Estimates, from a fitted model

# ML-estimated elastic constant C33 [GPa]; ML-estimated formation enthalpy [eV atom⁻¹]; ML-estimated characteristic Debye temperature [K]; ML-estimated melting point [kelvins]; ML-estimated hardness [HV]
Os0.85Fe0.15: 680 0.01 450 2800 647
B2Br3Fe4Ge: 69 -0.42 260 1100 436
H4LiY: 110 -0.58 580 1000 389
Ir0.59Rh0.41: 535 -0.01 440 2300 159
PtSi2: 229 -0.44 360 1400 1047
Cs3N10Ta2: 45.7 -0.38 190 1100 294
As5O9Rb3: 39.1 -1.6 200 750 130
IrO: 485 -0.42 310 1700 1132
AlO9V3: 85 -2.5 450 1200 677
CMo: 818 -0.19 760 2900 2350
Zr0.03Hf0.97: 193 -0.07 240 2400 199
Ca3GaN7Ti3: 258 -1.5 560 1800 1106
GaIn2MnO8P: 176 -2.2 410 1600 618
BaB2ICl7: 23.4 -1.5 150 480 105
TmLuO3: 276 -3.9 390 2600 856
Br15Li3Ni3Y2: 38.5 -1.5 180 900 107
Be0.07Zn0.93O: 209 -1.9 440 2000 527
CsPdCl3: 39.0 -1.4 140 750 104
Al0.93Zr0.0333Ti0.0018Mg0.035N: 334 -1.6 880 2400 1763
CaSn2: 62 -0.51 230 1100 172
KIr3: 221 0.10 220 1700 497
Si2Yb: 147 -0.55 360 1600 455
Lu2SiF2: 131 -2.7 330 1800 748
EuS2: 106 -1.8 270 1600 323
Ni0.98Cu0.02Te: 151 -0.27 260 1300 243
FeHfS5Si: 93 -1.1 290 1500 359
Ge0.06Sn0.94 (space group I41/amd): 89 -0.03 200 500 57
CaGe2Mn4Ni (space group R-3m): 154 -0.32 340 1300 555
Rb6SrHg3ClF13: 46.9 -2.5 180 890 110
TiMnIn2O6: 248 -2.3 460 1700 762
In0.01Mg0.99Zn2: 129 -0.12 340 870 417
YNi2B2N (space group I4/mmm): 294 -0.78 510 1900 1316